{"formula": "trigonal Ag2BaS2(10-11) with a B2 TiRe(110) overlayer", "xc": "ML-r²SCAN+rVV10", "remark": "this method failed a lab check", "work of separation W_sep [J m⁻²]": 1.87}
{"formula": "La3Sr deposited on SiO2", "xc": "ML-DFT (r2SCAN)", "remark": "a learned potential made the glass", "rigid work of separation [J m⁻²]": 3.02}